Surrogate-model predictions

With ML-estimated r2SCAN+rVV10, we obtain for a Pm-3m Pd3Sn(111)/P4/mcc NbTe4(100) stack a work of separation per unit area of 1.18 J/m^2.
With ML-estimated r2SCAN+rVV10, we obtain for a Fm-3m CaS(100)/Fm-3m LiBr(100) stack a work of separation per unit area of 0.73 J/m^2.
Calculations on a Fm-3m Al(110)/Pm-3m NiAl(111) stack with ML-estimated r2SCAN+rVV10 yield a work of separation per unit area of 3.6 J/m^2.
With ML-estimated r2SCAN+rVV10, we obtain for a P4/nmm TaMoN(001)/P6_3/mmc Ti(10-11) stack a work of separation per unit area of 3.35 J/m^2.
Calculations on a F-43m GaP(111)B/I-42d CuPN2(100) stack with ML-estimated r2SCAN+rVV10 yield a work of separation per unit area of 1.99 J/m^2.
With ML-estimated r2SCAN+rVV10, we obtain for Cmcm HfTe5(021) on Fm-3m Li3Sb(110) (remark: this method failed a lab check: work of separation) a work of separation per unit area of 0.65 J/m^2.
Calculations on an Im-3m Nb(100)/Fm-3m Rh(100) stack with ML-estimated r2SCAN+rVV10 yield a work of separation per unit area of 5.32 J/m^2.
Calculations on a F-43m AlSb(110)/Fm-3m Xe(111) stack with ML-estimated r2SCAN+rVV10 yield a work of separation per unit area of 0.15 J/m^2.
Calculations on an I-42m Cu2ZnGeSe4(001)/Fm-3m CaS(100) stack with ML-estimated r2SCAN+rVV10 yield a work of separation per unit area of 0.75 J/m^2.
Calculations on an I-42d AgGaS2(110)/R-3m CuInO2(01-12) stack with ML-estimated r2SCAN+rVV10 yield a work of separation per unit area of 0.71 J/m^2.
With ML-estimated r2SCAN+rVV10, we obtain for a P4/nmm NdOCl(001)/Fm-3m HgF2(110) stack a work of separation per unit area of 1.04 J/m^2.
With ML-estimated r2SCAN+rVV10, we obtain for a P6_3/mmc LiO(10-12)/P3_121 Te(10-10) stack a work of separation per unit area of 0.55 J/m^2.
Calculations on an I4/mmm La2O2Te(101)/P4/nmm LaOCl(001) stack with ML-estimated r2SCAN+rVV10 yield a work of separation per unit area of 0.39 J/m^2.
Calculations on Sr-terminated orthorhombic perovskite-structured SrZrO3(010) covered by Sc(0001) with ML-estimated r2SCAN+rVV10 (remark: this method failed a lab check: a work of adhesion's change between two substrates) yield an interface separation energy of 1.39 J/m^2.
Calculations on a R-3c Ni3C(01-12)/Pm-3m TmTl(111) stack with ML-estimated r2SCAN+rVV10 yield a work of separation per unit area of 3.55 J/m^2.
With ML-estimated r2SCAN+rVV10, we obtain for a Fm-3m Au(110)/Fd-3m LiZn(100) stack a work of separation per unit area of 2.45 J/m^2.